Approximate values from a learned model for real and hypothetical materials (not calculations):

CaMg$_2$Sn in R-3m / ML-r2SCAN / predicted band gap: 0.00 eV
amorphous Si33Ge67 / an ML model of a learned potential / mass density (ρ): 4.47 g/cm3
RaIn$_2$Si$_3$O$_{10}$ in P2$_1$/m, interchange of one Ra atom and one In atom, charge: 0 / ML-r2SCAN / E$_f$ (close antisite pair): 3.44 eV
EuSn in P4/mmm / ML-PBEsol / resistivity ρ at 300 K: 29.6 micro-ohm cm
Al$_3$SbP$_2$ in Cmc2$_1$ / ML-r2SCAN / conduction-band effective mass: 0.38 m0
Si(100)/Hf$_5$Sn$_3$ interface / ML-r2SCAN / interfacial energy γ: 0.34 J m-2
Tl(0001)/1L SnS junction / ML-r2SCAN+rVV10 with HSE06 band edges (remark: this method failed a lab check) / Φ$_{Bn}$: 0.63 eV
Li$_2$Mg$_3$Ni in P-3m1 / ML-r2SCAN / Drude plasma frequency: 5.71 eV
junction between Zn$_{0.375}$Cd$_{0.625}$S$_{0.0625}$Se$_{0.9375}$ and AlSb$_{0.5}$As$_{0.5}$, (001) orientation, at the in-plane lattice constant of InP / ML-HSE06 + SOC (remark: this method failed a lab check) / conduction band offset of AlAs$_{0.5}$Sb$_{0.5}$ with respect to Zn$_{0.375}$Cd$_{0.625}$S$_{0.0625}$Se$_{0.9375}$: 0.89 eV
La2ZrO5 in C2/m / ML-r2SCAN / electronic dielectric constant: 4.20
Ag$_{0.1}$Ge$_{0.22}$Te$_{0.19}$Se$_{0.49}$ glass / ML-r2SCAN with HSE06's shift (remark: a learned potential made the glass; this method failed a lab check) / predicted optical band gap (Tauc): 0.93 eV
CrSn7O16 in C2 / ML-r2SCAN / ε(0): 15.3
Si$_{0.74}$Y$_{0.13}$Ti$_{0.07}$La$_{0.06}$O$_{1.9}$ glass / an ML model of a learned potential / mass density (ρ): 2.85 g/cm3
4H-SiC(000-1)/TaB interface / ML-r2SCAN with HSE06 band edges (remark: this method failed a lab check) / Φ$_{Bn}$: 1.37 eV
(100)-oriented PbWO$_4$ surface in P2$_1$3 / ML-BEEF-vdW, on RPBE's structures / ΔE_OH* (BEEF-vdW): 1.77 eV
AgC$_2$S$_2$O$_6$F$_6$ in P-1 / ML-r2SCAN+rVV10 / predicted band gap: 0.79 eV
amorphous Ge0.9Hf0.1O1.22N0.52 on GaN / ML-r2SCAN with hybrid band edges (remark: a learned potential made the glass; this method failed a lab check) / CBO (Ge$_{0.9}$Hf$_{0.1}$O$_{1.22}$N$_{0.52}$ minus GaN): 0.78 eV
Tl$_4$La$_3$NpS$_8$ in R-3m / ML-r2SCAN+rVV10 / formation energy from the elements: -1.69 eV atom⁻¹
Re$_2$O$_2$S in P-3m1 / ML-r2SCAN+U and PBEsol+U / ε(0): 13.9
(010)-oriented α-BiTaO$_4$ surface / ML-RPBE / O adsorption energy (RPBE): 3.22 eV
double-layer HfNbSe$_4$ / ML-r2SCAN+rVV10 (remark: this method failed a lab check) / work of separation: 0.337 J m-2
cubic GaSb(110) on hexagonal AuSn(10-10) / ML-r2SCAN+rVV10 (remark: this method failed a lab check) / work of separation: 0.97 J m-2
B$_5$C$_3$N$_4$ in R-3m / ML-r2SCAN / conduction-band effective mass: 0.65 m0
Y3NbO7 in C2221, temperature: 300 / ML-r2SCAN+rVV10 / isotope-pure κ$_{ph}$ at T = 300 K, averaged over directions (BTE, r2SCAN): 2.43 W/m-K